Surrogate-model predictions

| Formula | Functional | Remark | Work of separation [J/m²] |
|---|---|---|---|
| tetragonal InBi(102)/rhombohedral Fe2O3(01-12) | ML-predicted r2SCAN+rVV10 | this method failed a lab check: work of separation | 0.67 |
| CsCl-type TbZn(100)/cubic CsPbBr3(110) | ML-predicted r2SCAN+rVV10 | this method failed a lab check: work of separation | 1.65 |
| Y(0001) on TaSi2(0001) (C40 structure) | ML-predicted r2SCAN+rVV10 | this method has passed no lab check, and failed one on pairs that react | 3.36 |
| bcc W(110)/orthorhombic V3B4(110) | ML-predicted r2SCAN+rVV10 | - | 5.2 |
| cubic ZrRh3(111)/rhombohedral CrBr3(0001) | ML-predicted r2SCAN+rVV10 | this method failed a lab check: work of separation | 0.66 |
| Ru(0001) on RhSi(110) (FeSi type) | ML-predicted r2SCAN+rVV10 | this method has passed no lab check, and failed one on pairs that react | 4.09 |
| hexagonal Ta2GaC(0001)/hexagonal Zr5Si3(10-10) | ML-predicted r2SCAN+rVV10 | - | 4.74 |
| half-Heusler DyNiSb(100)/tetragonal MgF2(100) | ML-predicted r2SCAN+rVV10 | - | 0.73 |
| rutile CoF2(100)/orthorhombic P(010) | ML-predicted r2SCAN+rVV10 | - | 0.29 |
| tetragonal Mo2B(211)/orthorhombic YGe3(001) | ML-predicted r2SCAN+rVV10 | - | 3.11 |
| orthorhombic V3B4(001)/trigonal BaMg2As2(0001) | ML-predicted r2SCAN+rVV10 | this method failed a lab check: work of separation | 1.79 |
| antiperovskite Ti3InN(111)/L12 ThRh3(111) | ML-predicted r2SCAN+rVV10 | - | 4.49 |
| I4/mcm Ta2Si(101) on P63/mmc Mo2GaC(0001) | ML-predicted r2SCAN+rVV10 | - | 4.94 |
| body-centered tetragonal In(110)/fcc Ni(111) | ML-predicted r2SCAN+rVV10 | - | 2.57 |
| orthorhombic NiSi(011)/cubic TmMg(110) | ML-predicted r2SCAN+rVV10 | - | 3.46 |
| trigonal Co2AlSi2(01-11)/cubic Ba2MgWO6(100) | ML-predicted r2SCAN+rVV10 | this method failed a lab check: work of separation | 1.63 |
| cubic Li2S(110)/cubic InSb(110) | ML-predicted r2SCAN+rVV10 | - | 0.27 |
| P4/mbm Nb3B2(110) on P63/mmc InGaO3(0001) | ML-predicted r2SCAN+rVV10 | this method failed a lab check: work of separation | 3.3 |
| cubic HfN(100)/chalcopyrite AgAlTe2(103) | ML-predicted r2SCAN+rVV10 | this method failed a lab check: work of separation | 1.28 |
| fcc Cu(111)/orthorhombic TlI(010) | ML-predicted r2SCAN+rVV10 | this method failed a lab check: work of separation | 0.79 |
| cubic PtAl(111)/hexagonal TaS2(0001) | ML-predicted r2SCAN+rVV10 | - | 1.41 |
| α-V3S(110)/hexagonal LaZn5(10-10) | ML-predicted r2SCAN+rVV10 | - | 2.19 |
| cubic Nb3Al2C(100)/tetragonal Ti5Se4(100) | ML-predicted r2SCAN+rVV10 | - | 1.65 |
| β-Mo2N(001)/tetragonal Y2BiO2(001) | ML-predicted r2SCAN+rVV10 | - | 2.22 |